Estimates, from a fitted model

# ML-estimated polycrystalline Young's modulus [gigapascals]
Zr2Ba3Se3S4 is 72
C4FeNTi4 is 377
Pd2Fe1.42Al0.58 is 165
Sc0.6Yb1.4Si2O7 is 196
Sm2Ge2O7 (C2/m) is 144
Zr5P3 is 187
PtK2Se2 is 40.0
Cd5SiS7 is 53
Ta2Si is 322
Hf3Gd2CO11 is 177
Al2Au7 is 68
HoAg2Pb is 66
Nb4Li6Ge6O25 is 132
AgSn2La is 78
Gd2Ti2TeSeO11 is 103
Ti4ZrSi4O (Fm-3m) is 271
Y3Al0.94Ga0.06O is 145
Ti0.89Nb0.11C is 471
LuMn6Ga0.58Ge5.42 is 201
CaO3S is 73
La0.95Ho0.05Sn3 is 63
Ti0.96W0.04C is 468
La7Ta3O18 is 166
Ba0.92Ni4Sb8.8Sn3.2 (Im-3) is 110
ordered Ba1.25Ca0.75Si is 41.3
Nb3Ti2N3O2 is 357
Zr0.94Ta0.06B2 is 517
Ti0.04Nb0.96C is 474
Co0.92Ni0.08 is 214
N2OZr2 (Cmc21) is 247
Zr3Ti2Br2O3 is 138
AgScSe2 is 63